formula; symmetry; system; theory; result
rhombohedral BaPF6Cl; R3m; -; ML-r2SCAN shifted to the HSE06 gap; efficiency of an ideal solar cell 0.5 μm thick by direct absorption 0 %
tetragonal ZrGeO4; I4_1/amd; neutral V_Zr defect, Zr-rich; ML-r²SCAN; change of net moment 1.3 μB
monoclinic MgAl15Hf7O40P; Pm; -; ML-r2SCAN + spin-orbit coupling; conduction spin splitting coefficient α 0.066 eV Å
tetragonal ZnTaRh intermetallic; I4mm; -; ML-r²SCAN; absorption of a small sphere in water (700 to 1350 nm) 4.5 μm²/μm³
trigonal IrCdAsO6; P-31c; -; ML-r2SCAN+U; resistivity times mean free path along worst axis 450 ×10⁻¹⁶ Ω m²
monoclinic calcium osmium oxide CaOs2O4; P2_1/c; neutral V_Ca defect, Ca-rich; ML-r2SCAN+U; change of net moment 0.1 μB
monoclinic U2Rb2BrClO6; Pm; -; ML-HSE; estimated band gap with spin-orbit coupling 3.0 eV
orthorhombic strontium zinc aluminum oxide Sr3ZnAl4O10; Pca2_1; -; ML-r²SCAN; elastic constant (C12) 60 GPa
orthorhombic YScZn2Al intermetallic; Imm2; -; ML-r²SCAN; Poisson ratio 0.24
tetragonal IrCuSn4 intermetallic; P4/mmm; -; ML-r²SCAN; Poisson ratio 0.35
monoclinic calcium mercury molybdenum oxide CaHgMo2O8; P2/c; -; ML-r2SCAN + spin-orbit coupling; valence spin splitting 0.0 meV
monoclinic strontium calcium selenide Sr2CaSe3; C2/c; -; ML-r2SCAN+rVV10; longitudinal sound speed 4.5 km/s